Estimates, from a fitted model

Columns: ML-estimated workfunction [electron volts]; ML-estimated melting point [K]; ML-estimated Debye temperature Θ_D [K]; ML-estimated volume per atom [Å³]; ML-estimated shear modulus [gigapascals]
ZnCs2Se2: 3.5, 1066, 140, 36.2, 8
I6Rb2Se: 5.1, 686, 110, 41.1, 5.8
Bi0.68Sb1.32Te4Pb: 5.1, 855, 160, 32.5, 20
RuSi3: 4.9, 1558, 550, 13.96, 100
MnCoO2: 4.7, 1870, 470, 10.57, 57
SiRh2: 4.7, 1857, 370, 13.10, 90
BiTeAsSe2 (R-3m, rhombohedral): 5.2, 811, 190, 27.3, 22
Pt0.97S1.95Se0.05: 5.4, 1303, 250, 18.34, 36